Predictions of a model fitted to DFT:

Pnma SrSnO₃ (010)/P-31m Li₂ZrF₆ (10-11) interface by ML-r²SCAN+rVV10 (remark: this method failed a lab check) => work of interfacial separation 1.2 J m⁻²
P-43m Cu₃TaS₄ (110)/C2/m NiPS₃ (001) interface by ML-r²SCAN+rVV10 (remark: this method failed a lab check) => work of interfacial separation 0.4 J m⁻²
Cm B₄C (010)/Pbcn CaNb₂O₆ (010) interface by ML-r²SCAN+rVV10 (remark: this method failed a lab check) => work of interfacial separation 2.4 J m⁻²
P2₁/c As₂Se₃ (010)/F-43m AlAs (110) interface by ML-r²SCAN+rVV10 (remark: this method failed a lab check) => work of interfacial separation 0.4 J m⁻²
I4/mmm Sr₄P₂O (001)/I-42d CuGaS₂ (110) interface by ML-r²SCAN+rVV10 (remark: this method failed a lab check) => work of interfacial separation 0.9 J m⁻²
Fd-3m ZnAl2S4(100) on P63/mmc BN(0001), fit 2 by ML-r²SCAN+rVV10 (remark: this method failed a lab check) => work of interfacial separation 0.2 J m⁻²
Fm-3m CaSe (100)/Pm-3m CsPbCl₃ (100) interface by ML-r²SCAN+rVV10 (remark: this method failed a lab check) => work of interfacial separation 0.6 J m⁻²
P6₃/mmc Hf (10-11)/P4/nmm PbBrF (001) interface by ML-r²SCAN+rVV10 (remark: this method failed a lab check) => work of interfacial separation 1.3 J m⁻²
R-3c AlF₃ (01-12)/R-3m RbErO₂ (0001) interface by ML-r²SCAN+rVV10 (remark: this method failed a lab check) => work of interfacial separation 0.3 J m⁻²
P6₃/mmc V₂AlC (0001)/Im-3m V (110) interface by ML-r²SCAN+rVV10 (remark: this method failed a lab check) => work of interfacial separation 5.9 J m⁻²
Fm-3m CdF₂ (110)/Pm-3m CoAl (110) interface, lattice match 2 by ML-r²SCAN+rVV10 (remark: this method failed a lab check) => work of interfacial separation 1.9 J m⁻²
P4/mmm FeNi (101)/F-43m BP (100) interface by ML-r²SCAN+rVV10 (remark: this method failed a lab check) => work of interfacial separation 3.4 J m⁻²
Fm-3m LiBr(100) on P4mm BaTiO3(100) by ML-r²SCAN+rVV10 (remark: this method failed a lab check) => work of interfacial separation 0.8 J m⁻²
P-3m1 Sm₂O₂Se (01-11)/R-3m KPrS₂ (0001) interface by ML-r²SCAN+rVV10 (remark: this method failed a lab check) => work of interfacial separation 0.2 J m⁻²
P2₁/m Nb₂Se₃ (10-1)/Pna2₁ ZnSiN₂ (010) interface, lattice match 2 by ML-r²SCAN+rVV10 (remark: this method failed a lab check) => work of interfacial separation 0.5 J m⁻²
Pnma Ni₂Si (001)/Pnma YF₃ (010) interface by ML-r²SCAN+rVV10 (remark: this method failed a lab check) => work of interfacial separation 0.5 J m⁻²